Rough figures, taken from calculations and perturbed at random

Calculations on substitutional silicon on the aluminum site neighboring an aluminum-site vacancy in wurtzite AlN [P63mc] with approximate hybrid DFT (HSE06) (remark: v_Al can rearrange into a lower defect) yield a pairing energy for Si_Al^1+ + V_Al^1+ ⇌ (Si_Al–V_Al)^2+ (isolated defects minus complex) of -0.17 eV.
Calculations on Sr on Hf's site next to Ti on Hf's site in HfO2 [Pca21] with approximate hybrid DFT (HSE06) (remark: the host may rearrange around Sr_Hf–Ti_Hf(+1); the host may rearrange around Sr_Hf(+1)) yield a pairing energy for Sr_Hf^1+ + Ti_Hf^0 ⇌ (Sr_Hf–Ti_Hf)^1+ (isolated defects minus complex) of 0.68 eV.
Calculations on substitutional carbon on the nitrogen site neighboring substitutional germanium on the silicon site in β-Si3N4 with approximate hybrid DFT (HSE06) yield a pairing energy for Fermi level in the middle of the gap (isolated defects minus complex) of 0.62 eV.
Calculations on a hydrogen interstitial neighboring a hydrogen interstitial in 3C-SiC [F-43m] with approximate hybrid DFT (HSE06) yield a pairing energy for H_i^1+ + H_i^1+ ⇌ (H_i–H_i)^2+ (isolated defects minus complex) of -0.54 eV.
With approximate hybrid DFT (HSE06), we obtain for substitutional sulfur on the oxygen site neighboring a silicon-site vacancy in alpha-quartz SiO2 (remark: S_O(+2) may not be converged; the host may rearrange around S_O(+2)) a pairing energy for S_O^2+ + V_Si^0 ⇌ (S_O–V_Si)^2+ (isolated defects minus complex) of 13.14 eV.